The following values are all machine-learning estimates of the named functional's results, rather than calculations or measurements. Some random noise has been added.

The predicted relaxed separation work for Ta(110) bonded to Ti-ended Mn5Si3-type Ti5Si3(0001) with F at 0.56 monolayer coverage in between (remark: this method has passed no lab check, and failed one on pairs that react), using surrogate r2SCAN+rVV10, is 1.6 J/m².
The predicted dopant segregation energy (best interface site relative to the semiconductor interior, negative if the interface is preferred) for one F atom in an interstitial position sitting between the amorphous Ta0.7Ga0.3O2.2 film and the Si(001) surface (remark: an idealized interface; a learned potential made the glass), using surrogate r2SCAN, is -0.6 eV.
The surrogate HSE06 number for the defect binding energy (pair and separate parts all uncharged, positive means bound) of the nearest-neighbour pair of a single Se atom replacing P and vanadium on the Ga sublattice in GaP (F-43m) is 0.7 eV.
Surrogate r2SCAN+rVV10 | a film of Ag(001) on TiN(001) (rock salt structure) with B at an areal density of 11.2 nm^-2 at the interface (remark: this method has passed no lab check, and failed one on pairs that react) | relaxed film-substrate work of separation | 2.1 J/m²
If you need the interstitial-to-cluster binding energy for a single Zn4V defect in Si with the H interstitial attached (remark: all defects neutral), surrogate HSE06 gives 1.72 eV.
Going by surrogate r2SCAN, the segregation energy (final minus initial energy as the dopant leaves the semiconductor interior for the best interface site) for an extra Al atom between lattice sites at the buried interface of Ti5Ge3-covered Ge(001) (remark: an idealized interface) should be -2.9 eV.
The surrogate r2SCAN functional places the interfacial segregation energy (energy at the preferred interface site, taking the semiconductor interior as zero) for Bi occupying one Si site where Ir (fcc) meets Si(001) (remark: an idealized interface) at -1.3 eV.
The table lists the surrogate r2SCAN dopant segregation energy for the S interstitial at the interface between ZrSi (FeB type) and Ge(110) (remark: an idealized interface) as -2.21 eV.
Estimated relaxed adhesion energy (work per area to split the interface, minimized over which surface keeps the impurity) for the In(101)/TiSi-ended Mn5Si3-type Ti5Si3(0001) interface with N impurities at 8.4e14 cm⁻² (remark: this method has passed no lab check, and failed one on pairs that react) (surrogate r2SCAN+rVV10): 1.0 J/m2.
For a single S interstitial at the plane of contact between amorphous HfTiO4 and Si(001) (remark: an idealized interface; a learned potential made the glass), we find the surrogate r2SCAN interfacial segregation energy to be about -1.8 eV.
